Ba3 O11 Te4 (P-1) / ML-DFT (r2SCAN) (remark: without LO-TO splitting) / highest Γ-point phonon frequency: 785 cm⁻¹
Cl5 Co1 Cs3 (I4/mcm) / ML-r2SCAN+U+rVV10 (remark: without LO-TO splitting) / highest Γ-point phonon frequency: 317 cm⁻¹
Ba2 Ge1 P2 (C222) / ML-DFT (r2SCAN) (remark: without LO-TO splitting) / highest Γ-point phonon frequency: 345 cm⁻¹
K2MgTe6S14 (P4/mcc) / ML-r2SCAN+rVV10 (remark: without LO-TO splitting) / highest Γ-point phonon frequency: 411 cm⁻¹